Q: What does ML-DFT-HSE06 give for Br on O's site in Zn2SnO4 (space group Cmmm) (remark: further charges may be stable)?
A: The (+/0) CTL above the VBM is 2.5 eV.

Q: What does ML-DFT-r2SCAN give for Be3Re on amorphous HfO2 (remark: a learned potential made the glass; this method failed a lab check)?
A: The WF_eff is 3.6 eV.

Q: What does ML-DFT-r2SCAN give for a single palladium impurity atom in hexagonal Bi (space group P6₃/mmc)?
A: The enthalpy of solution from the pure element is 0.5 eV.

Q: What does ML-HSE06 + SOC give for GaAs₀.₅₆₂₅P₀.₄₃₇₅/In₀.₁₈₇₅Al₀.₂₅Ga₀.₅₆₂₅As₀.₇₅Sb₀.₂₅, coherently strained to (001)-oriented In₀.₁₂₅Al₀.₈₇₅As (remark: this method failed a lab check)?
A: The valence band offset ΔE_v (positive if lower in the second layer) is -0.3 eV.

Q: What does ML-r2SCAN+rVV10 give for ZrTeS (space group P3m1)?
A: The heat of formation is -1.4 eV per atom.

Q: What does ML-DFT-r2SCAN give for BP(001) covered by Rh₂Si?
A: The interfacial energy γ is 1.2 J/m².

Task: estimate the ML-DFT-r2SCAN result for LaIr6Ge4 (space group P-6m2).
Answer: shear modulus G 97 GPa

Q: What does ML-HSE06 + SOC give for AlAs₀.₆₈₇₅P₀.₃₁₂₅/Al₀.₅Ga₀.₅As₀.₇₅P₀.₂₅, coherently strained to (001)-oriented GaAs (remark: this method failed a lab check)?
A: The valence band offset ΔE_v (positive if lower in the second layer) is -0.3 eV.

Q: What does ML-r2SCAN+rVV10 with HSE06 band edges give for Ir(111) deposited on LaGaO₃(010)?
A: The Schottky barrier to the conduction band is 3.0 eV.

Q: What does ML-r2SCAN, averaged at 300 K, over all directions give for rhombohedral sodium scandium aluminum sulfide (Na₄Sc₃AlS₈) (space group R3̄m)?
A: The avg. m_h* is 0.9 m_0.

Task: estimate the ML-DFT-r2SCAN result for orthorhombic zinc indium ruthenium oxide (Zn₄InRu₂O₈) (space group Immm).
Answer: Drude plasma energy ħΩ_p 1.4 eV

Task: estimate the ML-r2SCAN+U result for trigonal radium manganese iridium oxide (RaMnIrO₆) (space group P3̄1c).
Answer: m_e* 6 m_0

Task: estimate the ML-DFT-r2SCAN result for the (011̄2) surface plane of rhombohedral cobalt gallium telluride (Co₅Ga₄Te₂) (space group R3̄m).
Answer: vacuum work function 4.6 eV

Q: What does ML-DFT-r2SCAN give for amorphous SiO2/HfO2 with an oxide layer of 50% Li and 50% Sc (remark: a learned potential made the glass; this method failed a lab check; the HfO2 is largely crystalline)?
A: The change in threshold voltage is -0.59 V.

Task: estimate the ML-DFT-r2SCAN result for the (103) surface of YCr2C3 (space group Immm).
Answer: vacuum work function 3.7 eV

Task: estimate the ML-DFT-r2SCAN result for Y2RhAg (space group P4/mmm).
Answer: compression modulus 88 GPa

Task: estimate the ML-r2SCAN with HSE06 band edges result for c-BN(110) covered by Ti₃Ga (remark: this method failed a lab check).
Answer: Schottky barrier to the conduction band 3.3 eV

Q: What does ML-DFT-HSE06 give for C12H11S2N5O2 (space group P-1)?
A: The estimated band-gap energy is 3.1 eV.

Task: estimate the ML-r2SCAN+rVV10 result for the (0001) surface of Ca5As3H (space group P63/mcm).
Answer: ionization energy 2.7 eV

Q: What does ML-r2SCAN+rVV10 give for a-SnScOx (Sn:Sc = 72:28) (remark: a learned potential made the glass)?
A: The material density is 5.9 g/cm3.

Q: What does an ML model of the study of a defect (r2SCAN, against HSE06's band edges) give for a Hᵢ center in rhombohedral palladium silicide (PdSi₆₄) (space group R3̄m) (remark: further charges may be stable)?
A: The defect formation energy E_f (E_F at midgap, most favorable chemical potentials) is 1.5 eV.

Task: estimate the ML-r2SCAN+rVV10 result for rhombohedral Si₂S₃F (space group R3).
Answer: compression modulus 18 GPa

Task: estimate the ML-DFT-r2SCAN result for tetragonal intermetallic Pd₆InGa (space group P4/mmm).
Answer: shear modulus G 38 GPa

Q: What does ML-r2SCAN+rVV10 give for Pd(111) deposited on MoSi₂(001) (remark: this method failed a lab check)?
A: The work of separation (WoS) is 4.6 J/m².

Task: estimate the ML-DFT-r2SCAN result for cubic intermetallic Ag₂IrGa (space group Fm3̄m).
Answer: ρ(300 K) 10 micro-ohm cm

Q: What does ML-r2SCAN+rVV10 give for monoclinic GeH₅C₂SbO₃ (space group Cc)?
A: The hole effective mass is 3.1 m_0.

Q: What does ML-r2SCAN+rVV10 give for triclinic indium selenide (InSe₃) (space group P1) (evaluated at temperature T = 300 K)?
A: The lattice thermal conductivity κ_pure of isotopically pure material is 1.1 W/m-K.

Q: What does ML-r2SCAN, from the Fermi surface give for monoclinic intermetallic Hf₄Ag₂Mo₃Pt₃ (space group Pm)?
A: The ⟨ħω_p⟩ is 3.0 eV.

Task: estimate the ML-r2SCAN and HSE06 result for monoclinic manganese indium fluoride (Mn₃InF₉) (space group Cm).
Answer: optical dielectric constant 2.2

Q: What does ML-r2SCAN+rVV10 give for Ir(001) on MoC(10−11) (tungsten carbide structure) (remark: this method failed a lab check)?
A: The work of separation (WoS) is 5.2 J/m².

Task: estimate the ML-r2SCAN+rVV10 with HSE06 band edges result for monolayer InSe supported on Cd(101̄0) (remark: this method failed a lab check).
Answer: Schottky barrier to the conduction band 0.1 eV

Q: What does ML-r2SCAN+rVV10 give for amorphous Al61Si28Y11 oxide (remark: a learned potential made the glass)?
A: The material density is 3.2 g/cm3.